Predictions of a model fitted to DFT (not first-principles results):

We ran ML-r2SCAN on amorphous As30S44Sb26 (remark: a learned potential made the glass) and found that its static dielectric constant is 16.7.

We ran ML-r2SCAN on amorphous C60H25N11Zn4 (density 2.795 g/cm³) (remark: a learned potential made the glass) and found that its static dielectric constant is 9.1.

When amorphous Sb22La18Te49S11 is calculated with ML-r2SCAN (remark: a learned potential made the glass), the static dielectric constant is 33.1.

We ran ML-r2SCAN on amorphous Ca0.71Si0.19Sn0.1O1.29 (remark: a learned potential made the glass) and found that its static dielectric constant is 12.1.

We ran ML-r2SCAN on amorphous Si0.71B0.19Ta0.08Na0.02O1.915 (remark: a learned potential made the glass) and found that its static dielectric constant is 4.41.

When amorphous Al0.31Zr0.29Ge0.27Sc0.13O1.78 is calculated with ML-r2SCAN (remark: a learned potential made the glass), the static dielectric constant is 13.4.

When amorphous Zn0.58Al0.17W0.14In0.11O1.42 is calculated with ML-r2SCAN (remark: a learned potential made the glass), the static dielectric constant is 13.3.

When amorphous Zn64Si36 oxide is calculated with ML-r2SCAN (remark: a learned potential made the glass), the static dielectric constant is 8.8.

We ran ML-r2SCAN on amorphous Te0.66In0.24Zn0.1O1.78 (remark: a learned potential made the glass) and found that its static dielectric constant is 18.0.

When amorphous Sc0.55La0.45OxNy (N/(N+O) = 0.5) is calculated with ML-r2SCAN (remark: a learned potential made the glass), the static dielectric constant is 26.9.

When amorphous Nb0.4Zr0.25La0.18Ca0.17O1.94 is calculated with ML-r2SCAN (remark: a learned potential made the glass), the static dielectric constant is 21.7.

When amorphous Bi0.39Te0.24Nb0.24Al0.13O1.86 is calculated with ML-r2SCAN (remark: a learned potential made the glass), the static dielectric constant is 23.1.

When amorphous Nb0.45La0.34Ta0.13Bi0.08O2.08 is calculated with ML-r2SCAN (remark: a learned potential made the glass), the static dielectric constant is 22.8.

When amorphous Si86Fe14 oxynitride with 44% N is calculated with ML-r2SCAN (remark: a learned potential made the glass), the static dielectric constant is 6.78.

We ran ML-r2SCAN on amorphous Zr53S33In14 oxide (remark: a learned potential made the glass) and found that its static dielectric constant is 13.4.

We ran ML-r2SCAN on amorphous In0.44Ga0.35Sn0.21O1.605 (remark: a learned potential made the glass) and found that its static dielectric constant is 14.5.

We ran ML-r2SCAN on amorphous Si0.84Ca0.1Y0.06OxNy (N/(N+O) = 0.66) (remark: a learned potential made the glass) and found that its static dielectric constant is 9.0.

When amorphous Ge0.65Ti0.35O2 is calculated with ML-r2SCAN (remark: a learned potential made the glass), the static dielectric constant is 9.3.

We ran ML-r2SCAN on amorphous Ba70P30 oxide (remark: a learned potential made the glass) and found that its static dielectric constant is 13.2.

When amorphous Nb0.89Al0.07Ge0.04O2.41 is calculated with ML-r2SCAN (remark: a learned potential made the glass), the static dielectric constant is 21.0.

When amorphous C0.4Si0.36N0.14B0.1 (density 2.866 g/cm³) is calculated with ML-r2SCAN (remark: a learned potential made the glass), the static dielectric constant is 11.8.

When amorphous Ba0.5Al0.43B0.07O1.25 is calculated with ML-r2SCAN (remark: a learned potential made the glass), the static dielectric constant is 12.1.

When amorphous Zr0.74Hf0.18P0.08OxNy (N/(N+O) = 0.08) is calculated with ML-r2SCAN (remark: a learned potential made the glass), the static dielectric constant is 21.8.

When amorphous Ca51Si49 oxide is calculated with ML-r2SCAN (remark: a learned potential made the glass), the static dielectric constant is 8.9.

We ran ML-r2SCAN on amorphous Ag41S31Se28 (remark: a learned potential made the glass) and found that its static dielectric constant is 19.1.

We ran ML-r2SCAN on amorphous Nb0.8Sc0.2O2.3 (remark: a learned potential made the glass) and found that its static dielectric constant is 22.5.

When amorphous Zr0.42Al0.22Si0.2Y0.16O1.81 is calculated with ML-r2SCAN (remark: a learned potential made the glass), the static dielectric constant is 14.7.

When amorphous Si46Ti45Co9 oxide is calculated with ML-r2SCAN (remark: a learned potential made the glass), the static dielectric constant is 9.8.

When amorphous Zn0.42Si0.34In0.13Al0.11O1.46 is calculated with ML-r2SCAN (remark: a learned potential made the glass), the static dielectric constant is 9.1.

When amorphous Si0.57Al0.23B0.12Ba0.08OxNy (N/(N+O) = 0.26) is calculated with ML-r2SCAN (remark: a learned potential made the glass), the static dielectric constant is 6.70.

We ran ML-r2SCAN on amorphous In0.39Sn0.31Al0.3O1.655 (remark: a learned potential made the glass) and found that its static dielectric constant is 13.6.

We ran ML-r2SCAN on amorphous As31Sb24Se30Si15 (remark: a learned potential made the glass) and found that its static dielectric constant is 16.0.